| Formula | Symmetry | System | Functional | Remark | Result |
|---|---|---|---|---|---|
| FeNi2Si | Pnma, no. 62 | (001) surface plane | ML-r2SCAN meta-GGA | - | work function φ 4.69 eV |
| NiCa3As2Te2 | P-4m2, no. 115 | - | ML-r2SCAN+rVV10 | - | bulk modulus B 53 GPa |
| Hf2Si on ZnSe(110) | - | - | ML-r2SCAN meta-GGA | - | interfacial energy 0.54 J/m² |
| Cu17S8 | P2, no. 3 | (101) surface plane | ML-r2SCAN+rVV10 | - | E_surf 0.54 J/m² |
| Sr2Pt3O8 | C2/m, no. 12 | (110) surface plane, from the bulk band edges | ML-r2SCAN meta-GGA | - | ionization potential 4.39 eV |
| Na3SrMg2V2PO12 | P-1, no. 2 | - | ML-r2SCAN+U | without LO-TO splitting | maximum zone-center phonon frequency (no LO-TO splitting) 1022 1/cm |
| Sr5Zr3Ge6SnTeO28 | Pm, no. 6 | - | ML-r2SCAN meta-GGA | - | ε_elec from r2SCAN 3.76 |
| Zn6Mo3Pb4Se3O27 | Pna21, no. 33 | - | ML-r2SCAN meta-GGA | - | bulk modulus B 64 GPa |
| Y3In3Ni10As6Pd5 | P-3m1 | - | ML-r2SCAN meta-GGA | - | unscreened plasma frequency 3.27 eV |
| BaSm2S4 | C2, no. 5 | at 300 kelvin | ML-r2SCAN+rVV10 | - | isotopically pure κph 2.13 W/m-K |
| Y2(Se2O5)(SeO3)2 | C2/c, no. 15 | - | ML-r2SCAN meta-GGA | - | electronic dielectric constant 3.58 |
| ordered Mg0.25Cd0.75Te | Amm2, no. 38 | - | ML-r2SCAN meta-GGA | - | bulk modulus B 39.2 GPa |
| film of Mg4Ta2O9 (0001) on ZnSe (110) | - | - | ML-r2SCAN+rVV10 with HSE06 band edges | - | valence band lineup (Mg4Ta2O9 measured from ZnSe) -1.23 eV |
| Na4SeO5 | P-1, no. 2 | - | ML-HSE06 hybrid DFT | without LO-TO splitting | maximum zone-center phonon frequency (no LO-TO splitting) 752 1/cm |
| amorphous Zr39Al29Zn23Sn9 oxide | - | - | ML-r2SCAN meta-GGA | a learned potential made the glass | total dielectric constant (electronic + ionic) 16.3 |
| Ni4Sb3Al | P-6m2, no. 187 | - | ML-r2SCAN meta-GGA | - | bulk modulus B 133 GPa |